| Crystal | Space group | System | Functional | Remark | Result |
|---|---|---|---|---|---|
| FeHf/a-Al<sub>2</sub>O<sub>3</sub> | - | - | ML-r2SCAN meta-GGA | a learned potential made the glass; this method failed a lab check | EWF 3.66 eV |
| HfSe<sub>3</sub>(101) (P2<sub>1</sub>/m)/ZnSnO<sub>3</sub>(11-20) (R3c) stack | - | - | ML-r²SCAN+rVV10 | this method failed a lab check | work of separation 0.77 J m-2 |
| orthorhombic La<sub>3</sub>Zn<sub>4</sub>As<sub>4</sub> | Immm | - | ML-r²SCAN+rVV10 | - | B<sub>0</sub> 78 GPa |
| tetragonal AgCd<sub>2</sub>AlTe<sub>4</sub> | I-42m | (102) slab | ML-r²SCAN+rVV10 | - | VBM depth below vacuum 5.47 eV |
| MgSe/ZnSe heterojunction, strained to In<sub>0.8125</sub>Al<sub>0.1875</sub>P (001) | - | - | ML-HSE06+SOC | this method failed a lab check | E<sub>v</sub>(first layer) - E<sub>v</sub>(second layer) -0.93 eV |
| hexagonal ErHfN<sub>2</sub> | P6<sub>3</sub>/mmc | - | ML-r²SCAN+rVV10 | - | G-modulus 157 GPa |
| NiSb4O7 | Cmcm | at 300 K | ML-r²SCAN+U | - | monoisotopic lattice thermal conductivity 1.75 W/mK |
| triclinic RbAu(SO<sub>4</sub>)<sub>2</sub> | P-1 | - | ML-r2SCAN meta-GGA | without LO-TO splitting | highest-frequency Γ mode without LO–TO splitting 1281 cm⁻¹ |